Estimated by a model fitted to DFT

We ran estimated r2SCAN+rVV10 on AuCu3-type TmIn3 (110)/orthorhombic Pd3S (001) and found that its work of separation per unit area is 3.21 J/m². We ran estimated r2SCAN+rVV10 on a RuAl (110) coating on ZnWO4 (010) (wolframite structure) (remark: this method failed a lab check: a work of adhesion's change between two substrates) and found that its interface separation energy is 1.19 J/m². When β-PbF2 (111)/trigonal Te (10-10) is calculated with estimated r2SCAN+rVV10, the work of separation per unit area is 0.24 J/m². We ran estimated r2SCAN+rVV10 on B2 VTc (100)/tetragonal W5Si3 (100) and found that its work of separation per unit area is 3.95 J/m². When P4/mmm TiAlN2(110) [rock salt (100)] on P4/nmm SrTiN2(001) is calculated with estimated r2SCAN+rVV10 (remark: this method failed a lab check: work of separation), the work of separation per unit area is 1.21 J/m². We ran estimated r2SCAN+rVV10 on cubic CoSi (110)/tetragonal Ba2Nb5O9 (001) and found that its work of separation per unit area is 1.55 J/m². We ran estimated r2SCAN+rVV10 on Pm-3m Ti3AlC(100) on I4/mmm Sr2ZnN2(001) (remark: this method failed a lab check: work of separation) and found that its work of separation per unit area is 1.8 J/m². We ran estimated r2SCAN+rVV10 on tetragonal MnAl (201)/rhombohedral NaInSe2 (01-12) (remark: this method failed a lab check: work of separation) and found that its work of separation per unit area is 1.62 J/m².